Crystal & Symmetry & System & Functional & Remark & Defect formation energy at the valence band maximum (q = +1) [eV] \\
\hline
K$_{5}$Na$_{3}$W$_{4}$O$_{16}$ & P1 & V$_\text{Na}$, optimal growth conditions for forming the defect & ML-r²SCAN with HSE06 band edges & further charges may be stable & 1.45 \\